Estimates only: a machine-learned model predicted what each named method would give, and no value below is a calculation or measurement. Some random noise has been added.

Evaluating the pair binding energy (isolated defects minus complex) for neutral pair from neutral constituents for a complex of a Cd substitutional and Ta in an interstitial position in Si-I with ML-predicted HSE06 gives 2.0 eV.
The Eb for neutral defects (energy cost of separating the pair) for a complex of an O substitutional on Ge and the Na interstitial in zinc-blende Si₀.₅Ge₀.₅ (an ordered alloy), according to ML-predicted HSE06, is about 1.4 eV.
As for the Na–Mg complex (Na_i–Mg_Ge) in Ge (germanium), the binding energy for neutral pair from neutral constituents (energy released on pairing) with ML-predicted HSE06 comes out at about 1.7 eV.
The ML-predicted HSE06 functional places the pairing energy (positive means attraction) for neutral defects for Ba on Si's site next to Be on Ge's site in zinc-blende SiGe (F-43m, an ordered alloy) at 1.8 eV.
The interstitial detachment energy (cost of moving the added interstitial far from the cluster, all species neutral) for the vanadium interstitial added to a vacancy whose nearest neighbours include two Si in diamond-cubic Ge (Fd-3m), according to ML-predicted HSE06, is about 3.43 eV.
Estimated association energy (positive = bound) for neutral defects for the (F<sub>i</sub>–Mn<sub>Si</sub>) defect complex in zinc-blende Si<sub>0.5</sub>Ge<sub>0.5</sub> (chemically ordered alloy) (ML-predicted HSE06): 1.6 eV.
